Surrogate-model predictions

ML-estimated r2SCAN+rVV10 gives cubic LaSn3(100) on top of rhombohedral Tl2O(0001) (remark: this method failed a lab check: work of separation) a work per unit area to separate the interface into two free surfaces of 0.8 J/m2. ML-estimated r2SCAN+rVV10 gives rhombohedral RbErS2(0001) on top of hexagonal InN(0001)A a work per unit area to separate the interface into two free surfaces of 0.5 J/m2. ML-estimated r2SCAN+rVV10 gives monoclinic NbSb2(10-1) on top of tetragonal Ir3Si(001) a work per unit area to separate the interface into two free surfaces of 2.88 J/m2. ML-estimated r2SCAN+rVV10 predicts that Im-3m Fe(111) on Fm-3m Ag(100) has a work per unit area to separate the interface into two free surfaces of 2.35 J/m2. ML-estimated r2SCAN+rVV10 gives Cmcm ScGe(010) on R-3m KLaO2(0001) (remark: this method failed a lab check: work of separation) a work per unit area to separate the interface into two free surfaces of 0.29 J/m2. ML-estimated r2SCAN+rVV10 predicts that C15 NdMg2(100) on top of rock-salt MgO(100) (remark: this method failed a lab check: work of separation) has a work per unit area to separate the interface into two free surfaces of 0.9 J/m2. ML-estimated r2SCAN+rVV10 gives hexagonal NbSe2(0001) on top of rutile RuO2(100) a work per unit area to separate the interface into two free surfaces of 0.43 J/m2. ML-estimated r2SCAN+rVV10 predicts that monoclinic TaAs2(10-1) on top of tetragonal InBi(001) has a work per unit area to separate the interface into two free surfaces of 0.62 J/m2. ML-estimated r2SCAN+rVV10 predicts that the polar orthorhombic hafnia-type HfO2(110)–La(111) interface (remark: this method failed a lab check: a work of adhesion's change between two substrates) has a reversible work per unit area to separate the interface into two free surfaces of 1.83 J/m2. ML-estimated r2SCAN+rVV10 predicts that hexagonal Ti2AlC(0001) on top of cubic NbC(100) has a work per unit area to separate the interface into two free surfaces of 4.07 J/m2. ML-estimated r2SCAN+rVV10 predicts that the rock salt-type TaN(110)–Fe(110) interface (remark: this method has passed no lab check, and failed one on pairs that react) has a reversible work per unit area to separate the interface into two free surfaces of 4.22 J/m2. ML-estimated r2SCAN+rVV10 predicts that rutile CoF2(101) on top of orthorhombic Gd3GaO6(110) has a work per unit area to separate the interface into two free surfaces of 1.54 J/m2. ML-estimated r2SCAN+rVV10 predicts that Fd-3m Pd13Te3(100) on F-43m ScAuSn(100) (remark: this method failed a lab check: work of separation) has a work per unit area to separate the interface into two free surfaces of 2.9 J/m2. ML-estimated r2SCAN+rVV10 predicts that hexagonal NbSi2(0001) on top of α-Al(100) has a work per unit area to separate the interface into two free surfaces of 2.72 J/m2. ML-estimated r2SCAN+rVV10 gives the ZnGa2O4(001)–In(101) interface (remark: this method failed a lab check: a work of adhesion's change between two substrates) a reversible work per unit area to separate the interface into two free surfaces of 0.93 J/m2. ML-estimated r2SCAN+rVV10 gives trigonal Ta2C(01-11) on top of hexagonal NbN(10-12) a work per unit area to separate the interface into two free surfaces of 3.72 J/m2. ML-estimated r2SCAN+rVV10 gives P4/nmm BiOI(001) on Fd-3m ZnAl2O4(100) a work per unit area to separate the interface into two free surfaces of 0.46 J/m2. ML-estimated r2SCAN+rVV10 predicts that Pnma YScO3(100) on Fm-3m AgCl(110) has a work per unit area to separate the interface into two free surfaces of 1.21 J/m2. ML-estimated r2SCAN+rVV10 gives monoclinic TaAs2(20-1) on top of rhombohedral BaTiF6(11-20) (remark: this method failed a lab check: work of separation) a work per unit area to separate the interface into two free surfaces of 0.33 J/m2. ML-estimated r2SCAN+rVV10 gives R-3c Ga2O3(01-12) on P-31m CaSb2O6(10-12) a work per unit area to separate the interface into two free surfaces of 1.62 J/m2. ML-estimated r2SCAN+rVV10 predicts that CsCl-type TbZn(100) on top of tetragonal La2O2Te(101) (remark: this method failed a lab check: work of separation) has a work per unit area to separate the interface into two free surfaces of 1.3 J/m2. ML-estimated r2SCAN+rVV10 gives tetragonal SnO(001) on top of orthorhombic FeSe2(101) a work per unit area to separate the interface into two free surfaces of 0.33 J/m2. ML-estimated r2SCAN+rVV10 predicts that cubic ScAuSn(110) on top of tetragonal CuInS2(110) has a work per unit area to separate the interface into two free surfaces of 1.39 J/m2. ML-estimated r2SCAN+rVV10 gives TiSi2(001) (Cmcm) on top of chalcopyrite MgGeAs2(110) (remark: this method failed a lab check: work of separation) a work per unit area to separate the interface into two free surfaces of 1.36 J/m2. ML-estimated r2SCAN+rVV10 gives hexagonal Zn(0001) on top of hexagonal TaB2(10-12) a work per unit area to separate the interface into two free surfaces of 2.75 J/m2. ML-estimated r2SCAN+rVV10 gives tetragonal TiAl(110) on top of orthorhombic SrBi2Ta2O9(100) (remark: this method failed a lab check: work of separation) a work per unit area to separate the interface into two free surfaces of 3.35 J/m2. ML-estimated r2SCAN+rVV10 predicts that C2/m Nb6C5(11-1) on P63/mmc MoS2(0001) (remark: this method failed a lab check: work of separation) has a work per unit area to separate the interface into two free surfaces of 1.36 J/m2. ML-estimated r2SCAN+rVV10 gives rhombohedral Pt2Te3(0001) on top of trirutile Bi2MgO6(101) (remark: this method failed a lab check: work of separation) a work per unit area to separate the interface into two free surfaces of 1.02 J/m2. ML-estimated r2SCAN+rVV10 predicts that cubic TiC(100) on top of cubic BaO(100) (remark: this method failed a lab check: work of separation) has a work per unit area to separate the interface into two free surfaces of 0.79 J/m2. ML-estimated r2SCAN+rVV10 predicts that P-3m1 Ag2F(10-10) on I-42d AgAlTe2(101) (remark: this method failed a lab check: work of separation) has a work per unit area to separate the interface into two free surfaces of 1.42 J/m2. ML-estimated r2SCAN+rVV10 predicts that Pt(111) on Si-ended Mo3Si(110) (A15 structure) (remark: this method has passed no lab check, and failed one on pairs that react) has a reversible work per unit area to separate the interface into two free surfaces of 4.63 J/m2. ML-estimated r2SCAN+rVV10 gives NaTl-type LiGa(100) on top of L12 HfIr3(100) a work per unit area to separate the interface into two free surfaces of 4.08 J/m2.